# Predictions of a model fitted to DFT for known or invented materials

When the (20-1) surface of Y6CO3N2 [C2/m] is calculated with ML-RPBE, the DFT-RPBE COOH adsorption energy is -1.63 eV.

We ran an ML model of the study of adsorption in HSE06+D4 (starting from r2SCAN's structures) on the (1 0 0) surface plane of tetragonal AlNNb3 [I-4m2, No. 119] and found that its adsorption energy E_ads of OH calculated using HSE06 with the D4 dispersion correction is -1.85 eV.

We ran ML-r2SCAN+rVV10 with HSE06 band edges on monolayer BiOBr on Zr(0001) (remark: this method failed a lab check) and found that its barrier height Φ_Bn is -0.57 eV.

We ran ML-r2SCAN+rVV10 on triclinic Br15C2Ge2Pa10 [P-1, No. 2] and found that its bulk modulus B is 28.6 GPa.

When amorphous Al64Hf22Si14 oxynitride with 50% N is calculated with ML-r2SCAN+rVV10 (remark: a learned potential made the glass), the Young's modulus is 180 GPa.

When the (1 1 0) surface plane of monoclinic AlGaMg3N6Zn3 [C2/c, No. 15] is calculated with ML-r2SCAN, the ionization potential is 4.17 eV.

We ran ML-r2SCAN on cubic PtSSi [P2_13, No. 198] and found that its bulk modulus B is 163 GPa.

When amorphous S81Ti19 oxynitride with 9% N is calculated with ML-r2SCAN (remark: a learned potential made the glass), the energy of formation is -2.02 eV per atom.

We ran ML-r2SCAN with HSE06 band edges on oxygen-site nitrogen in triclinic K4GeO4 (potassium orthogermanate) [P-1, No. 2] (remark: further charges may be stable) and found that its (0/-1) thermodynamic transition level above the valence band edge is 3.17 eV.

We ran ML-r2SCAN on monoclinic Al2Na2Te6Ti [C2/m, No. 12] and found that its electron effective mass m* is 1.57 m_0.

We ran ML-r2SCAN with HSE06's shift on melt-quenched amorphous 52.4TiO2-37.7HfO2-4.7Ta2O5-5.2WO3 (mol%) (remark: a learned potential made the glass; this method failed a lab check) and found that its estimated optical band gap (Tauc) is 4.12 eV.

We ran ML-r2SCAN on monoclinic As2Rh3Y [C2/m, No. 12] and found that its ΔH_f is -0.92 eV per atom.

When the (1 0 -1) surface plane of monoclinic AsSc6Se3 [P2_1/m, No. 11] is calculated with ML-r2SCAN, the vacuum work function is 3.22 eV.

When W and Se on each other's sites in WSe2 [R3m] (charge: 0) is calculated with ML-r2SCAN+rVV10, the defect formation energy E_form of a closely spaced antisite pair is 9.60 eV.

We ran ML-r2SCAN on Na3GaS3 [P21/c] (remark: without LO-TO splitting) and found that its ω_max(Γ) is 387 cm⁻¹.

When C12H6N2O2S2 [P21/c] is calculated with ML-r2SCAN+rVV10, the electron effective mass m* is 4.5 m_0.